Estimates, from a fitted model

For each compound: ML-estimated electronic dielectric constant; ML-estimated bulk modulus [gigapascals]; ML-estimated formation enthalpy per atom [eV atom⁻¹]
K₄MgMn₃H₁₂ 3.47 32.9 -0.28
Te₄In₂Ge₂Se 17.6 32.3 -0.33
K₃Sc₂F₉ 2.07 41.9 -3.79
SbF5 2.03 14.2 -2.26
GaO2 3.64 193 -1.75
Al₁.₀₂Cr₀.₇₅In₁.₂₁Ga₁.₀₂P₄ 10.3 77 -0.47
TbCuO₃ (space group Pnma) 7.9 158 -2.33